Machine-learning estimates, not calculations

According to ML-predicted r2SCAN+rVV10, rhombohedral HgIn (11$\bar{2}$0) deposited on cubic Al (111) has an ideal work of separation of 1.2 J/m2.

According to ML-predicted r2SCAN+rVV10, P-421c Pd4S(100) on P21/c ZrO2(11-1) (remark: this method failed a lab check: work of separation) has an ideal work of separation of 1.28 J/m2.

At the ML-predicted r2SCAN+rVV10 level, W (100) (Pm$\bar{3}$n) deposited on cubic Co$_{2}$FeAl (100) shows an ideal work of separation of 5.01 J/m2.

According to ML-predicted r2SCAN+rVV10, tetragonal Fe$_{2}$B (211) deposited on cubic Pd (110) has an ideal work of separation of 4.06 J/m2.

At the ML-predicted r2SCAN+rVV10 level, R-3c CaCO3(10-14) on Cmcm Ta3N5(001) shows an ideal work of separation of 1.26 J/m2.

According to ML-predicted r2SCAN+rVV10, Pm-3m NiAl(110) on Cmc21 ZrGeTe4(010) (remark: this method failed a lab check: work of separation) has an ideal work of separation of 0.6 J/m2.

At the ML-predicted r2SCAN+rVV10 level, cubic Ni$_{3}$Si (111) deposited on hexagonal Ta$_{4}$AlC$_{3}$ (0001) shows an ideal work of separation of 5 J/m2.

At the ML-predicted r2SCAN+rVV10 level, P63/mmc Zr2InN(0001) on Pm-3m HfIr3(111) shows an ideal work of separation of 5.35 J/m2.

At the ML-predicted r2SCAN+rVV10 level, P42/mnm Ti2N(111) on R-3m KLuS2(10-14) (remark: this method failed a lab check: work of separation) shows an ideal work of separation of 1.16 J/m2.

According to ML-predicted r2SCAN+rVV10, La (111)/FeB-structured ZrSi (210) (remark: this method has passed no lab check, and failed one on pairs that react) has an ideal work of separation of 2.25 J/m2.

According to ML-predicted r2SCAN+rVV10, P63/mmc Ti2GaC(0001) on R-3m RbSmS2(0001) (remark: this method failed a lab check: work of separation) has an ideal work of separation of 0.42 J/m2.

According to ML-predicted r2SCAN+rVV10, Pbcn Mo2C(010) on I4/m Ti5Se4(100) has an ideal work of separation of 2.24 J/m2.

According to ML-predicted r2SCAN+rVV10, cubic Na$_{2}$S (111) deposited on tetragonal FeGa$_{3}$ (111) has an ideal work of separation of 0.68 J/m2.

At the ML-predicted r2SCAN+rVV10 level, W (100) (Im$\bar{3}$m) deposited on tetragonal FeF$_{2}$ (001) (remark: this method failed a lab check: work of separation) shows an ideal work of separation of 2.58 J/m2.

At the ML-predicted r2SCAN+rVV10 level, Pm-3m RuAl(110) on Pmmn Cu3Al(001) shows an ideal work of separation of 3.86 J/m2.

According to ML-predicted r2SCAN+rVV10, cubic HgF$_{2}$ (111) deposited on cubic Si (111) has an ideal work of separation of 2.85 J/m2.

According to ML-predicted r2SCAN+rVV10, Cmcm SrSn(111) on Pnma Pt2Ge3(100) has an ideal work of separation of 2.12 J/m2.

According to ML-predicted r2SCAN+rVV10, Nb (110)/B-terminated aluminium diboride-structured TiB$_{2}$ (0001) (remark: this method has passed no lab check, and failed one on pairs that react) has an ideal work of separation of 6.96 J/m2.

At the ML-predicted r2SCAN+rVV10 level, tetragonal TiSb$_{2}$ (110) deposited on rhombohedral GaF$_{3}$ (0001) (remark: this method failed a lab check: work of separation) shows an ideal work of separation of 1.28 J/m2.

At the ML-predicted r2SCAN+rVV10 level, cubic HfRu (100) deposited on cubic Ag$_{2}$O (100) (remark: this method failed a lab check: work of separation) shows an ideal work of separation of 5.21 J/m2.

According to ML-predicted r2SCAN+rVV10, Pm-3m SrTl(111) on Pm-3m BaMoO3(111) has an ideal work of separation of 2.15 J/m2.

According to ML-predicted r2SCAN+rVV10, hexagonal WSe$_{2}$ (0001) deposited on rhombohedral MgPdF$_{6}$ (0001) has an ideal work of separation of 0.46 J/m2.

At the ML-predicted r2SCAN+rVV10 level, hexagonal MoS$_{2}$ (0001) deposited on tetragonal Ba$_{4}$Sb$_{2}$O (001) shows an ideal work of separation of 0.49 J/m2.

At the ML-predicted r2SCAN+rVV10 level, cubic VN (100) deposited on cubic Rh (100) shows an ideal work of separation of 3.23 J/m2.

According to ML-predicted r2SCAN+rVV10, I4/mmm CaO2(001) on P21/c TaON(100) has an ideal work of separation of 1 J/m2.

According to ML-predicted r2SCAN+rVV10, cubic Pd$_{3}$Sn (111) deposited on trigonal MgBr$_{2}$ (0001) (remark: this method failed a lab check: work of separation) has an ideal work of separation of 0.38 J/m2.

At the ML-predicted r2SCAN+rVV10 level, cubic Ni (111) deposited on cubic NdPdBi (110) (remark: this method failed a lab check: work of separation) shows an ideal work of separation of 2.51 J/m2.

According to ML-predicted r2SCAN+rVV10, cubic Co (111) deposited on trigonal SrMg$_{2}$Sb$_{2}$ (0001) (remark: this method failed a lab check: work of separation) has an ideal work of separation of 1.58 J/m2.

At the ML-predicted r2SCAN+rVV10 level, Pm-3m BaNbO3(110) on Pna21 BiInO3(010) (remark: this method failed a lab check: work of separation) shows an ideal work of separation of 2.59 J/m2.

According to ML-predicted r2SCAN+rVV10, cubic Ta$_{3}$Al$_{2}$C (100) deposited on cubic NaI (100) (remark: this method failed a lab check: work of separation) has an ideal work of separation of 0.67 J/m2.

At the ML-predicted r2SCAN+rVV10 level, rhombohedral Pt$_{2}$Te$_{3}$ (0001) deposited on cubic V$_{3}$Sb (111) shows an ideal work of separation of 2.3 J/m2.

According to ML-predicted r2SCAN+rVV10, rhombohedral MoB$_{2}$ (10$\bar{1}$1) deposited on cubic LiI (100) (remark: this method failed a lab check: work of separation) has an ideal work of separation of 0.85 J/m2.